Surrogate-model predictions

NbSe₃(101̄) [P2₁/m] deposited on LaH₂(111) [Fm3̄m] was studied in ML-predicted r2SCAN+rVV10, where its work of separation equals 1.6 J/m².